formula & functional & remark & result \\
\hline
4H-SiC channel with an amorphous Y$_{0.8}$Ti$_{0.2}$O$_{1.16}$N$_{0.29}$ dielectric & ML-r2SCAN with hybrid band edges & a learned potential made the glass; this method failed a lab check & conduction-band offset ΔE$_{c}$ (Y$_{0.8}$Ti$_{0.2}$O$_{1.16}$N$_{0.29}$ relative to 4H-SiC) -0.13 eV \\
4H-SiC channel with an amorphous SmNbO$_{4}$ dielectric & ML-r2SCAN with hybrid band edges & a learned potential made the glass; this method failed a lab check; 4f levels left out & conduction-band offset ΔE$_{c}$ (SmNbO$_{4}$ relative to 4H-SiC) -0.22 eV \\